Formula & Symmetry & System & Theory & Remark & Result \\
\hline
La$_2$IrZn & P2$_1$/m, monoclinic & (20$\bar{1}$) surface & ML-r²SCAN & - & workfunction 2.67 eV \\
KBa12Mg3Nb7O33 & P-1 & at 300 K & ML-r²SCAN & - & κ$_L$ (isotopically pure) 2.11 W m-1 K-1 \\
MgAl$_2$Ga & P6$_3$/mmc, hexagonal & - & ML-r²SCAN & - & E$_f$ 0.03 eV/atom \\
Zn$_5$CdHgTe$_5$Se$_2$ & P$\bar{1}$, triclinic & - & ML-r²SCAN+rVV10 & without LO-TO splitting & highest phonon wavenumber at q = 0 (without LO–TO splitting) 214 cm^-1 \\
Co$_3$CuSb$_{12}$ & R$\bar{3}$, rhombohedral & - & ML-r²SCAN & - & ω$_p$ 2.12 eV \\
amorphous Sr72Ge28 oxynitride with 29% N & - & - & an ML model of a learned potential & - & mass density 4.31 g/cm³ \\
lanthanum orthovanadate & I4$_1$/amd, tetragonal & - & ML-r²SCAN & - & static dielectric constant 11.9 \\
amorphous Sb29Se64S7 & - & - & ML-r²SCAN+rVV10 & a learned potential made the glass & mass density 4.91 g/cm³ \\
strontium molybdate(VI) & I4$_1$/a, tetragonal & V$_{\mathrm{Sr}}$ migration, ion charge: 2, path: the easiest & ML-r²SCAN on a learned potential's paths & - & migration energy barrier 1.91 eV \\
NbSe$_2$I$_2$ in bilayer form & - & - & ML-r²SCAN+rVV10 & this method failed a lab check & interfacial work of separation 0.232 J/m2 \\
a-Bi$_{0.41}$Si$_{0.38}$Ba$_{0.21}$O$_{1.59}$ & - & - & ML-r²SCAN+rVV10 & a learned potential made the glass & E-modulus 47.4 GPa \\
amorphous W55B18Ta23Ga4 & - & - & ML-r²SCAN & a learned potential made the glass & mass density 16.37 g/cm³ \\